* Zr₂CuSi₄ (Cmcm), neutral Si vacancy, Si-rich chemical potentials: ML-r²SCAN formation energy 1.50 eV
* GdPtSi (P6̄m2), neutral Si vacancy, Si-rich chemical potentials: ML-r²SCAN formation energy 2.52 eV
* Li₆BiNbO₈ (P2), neutral O vacancy, O-rich chemical potentials: ML-HSE06 formation energy 1.60 eV
* GaSiS₃ (P3̄1m), neutral S vacancy, S-rich chemical potentials: ML-r²SCAN+rVV10 formation energy 2.33 eV
* NaMoO₂ (P6₃mc), neutral O vacancy, O-rich chemical potentials: ML-r²SCAN formation energy 5.15 eV
* TlInP₂ (P6₃/m), neutral P vacancy, P-rich chemical potentials: ML-r²SCAN formation energy 1.40 eV
* ScAlN2 (Pmc21), neutral N vacancy, N-rich: ML-r²SCAN formation energy 4.54 eV
* Mn₂ScO₅ (Cmcm), neutral O vacancy, O-rich chemical potentials: ML-r²SCAN formation energy 2.80 eV
* Ag₂CuPTe₄ (I4̄2m), neutral Ag vacancy, Ag-rich chemical potentials: ML-r²SCAN+rVV10 formation energy 0.00 eV
* MoRh₃ (P6₃/mmc), neutral Mo vacancy, Mo-rich chemical potentials: ML-r²SCAN formation energy 2.50 eV
* Al₄GeO₈ (C2/m), neutral Al vacancy, Al-rich chemical potentials: ML-r²SCAN formation energy 13.04 eV
* benitoite-type TlGe₃TaO₉, neutral Ge vacancy, Ge-rich chemical potentials: ML-r²SCAN formation energy 8.56 eV
* CaLa₂SnO₆ (P2₁/c), neutral La vacancy, La-rich chemical potentials: ML-r²SCAN formation energy 13.03 eV
* TaNi (P4/mmm), neutral Ni vacancy, Ni-rich chemical potentials: ML-r²SCAN formation energy 2.43 eV
* Cs₃YTb₂S₆ (C2/m), neutral Tb vacancy, Tb-rich chemical potentials: ML-r²SCAN+rVV10 formation energy 9.95 eV
* Li₆Bi₂P₂Se₁₀S (C2/c), neutral Se vacancy, Se-rich chemical potentials: ML-r²SCAN formation energy 1.14 eV
* HgSnGe₂ (Pmmn), neutral Hg vacancy, Hg-rich chemical potentials: ML-r²SCAN+rVV10 formation energy 0.65 eV
* Pt₃IrO₈ (Fddd), neutral O vacancy, O-rich chemical potentials: ML-r²SCAN formation energy 2.43 eV
* Ca₂Pd₄CuSb₃ (P3̄m1), neutral Pd vacancy, Pd-rich chemical potentials: ML-r²SCAN formation energy 0.71 eV
* Ti₂MnNi₂Ge₆ (R32), neutral Ti vacancy, Ti-rich chemical potentials: ML-r²SCAN formation energy 2.13 eV
* FeRhAs (P2₁/m), neutral Rh vacancy, Rh-rich chemical potentials: ML-r²SCAN formation energy 0.52 eV
* Cs₂SrGeBr₆ (Fm3̄m), neutral Sr vacancy, Sr-rich chemical potentials: ML-r²SCAN+rVV10 formation energy 7.61 eV
* CuMgAu₂ (P3̄m1), neutral Au vacancy, Au-rich chemical potentials: ML-r²SCAN+rVV10 formation energy 0.90 eV
* HgCd₂SrO₄ (P3m1), neutral Cd vacancy, Cd-rich chemical potentials: ML-r²SCAN formation energy 4.91 eV
* Gd₃CuO₆ (P1̄), neutral O vacancy, O-rich chemical potentials: ML-r²SCAN formation energy 2.02 eV
* HfPtCa (F4̄3m), neutral Pt vacancy, Pt-rich chemical potentials: ML-r²SCAN formation energy 3.80 eV
* Cu₃ZnO₄ (P2/c), neutral Cu vacancy, Cu-rich chemical potentials: ML-r²SCAN formation energy 1.83 eV
* BaRhGa₄ (Pmma), neutral Ba vacancy, Ba-rich chemical potentials: ML-r²SCAN formation energy 2.97 eV
* AuAlAg₂ (P2₁/m), neutral Al vacancy, Al-rich chemical potentials: ML-r²SCAN formation energy 0.92 eV
* Nb₂Te₃ (P6₃/mcm), neutral Te vacancy, Te-rich chemical potentials: ML-r²SCAN+rVV10 formation energy 3.18 eV
* Sr₂ZrTeO₆ (P2₁/c), neutral Sr vacancy, Sr-rich chemical potentials: ML-r²SCAN+U formation energy 6.82 eV
* La₂NiHfO₆ (P2₁/c), neutral O vacancy, O-rich chemical potentials: ML-r²SCAN+U formation energy 6.39 eV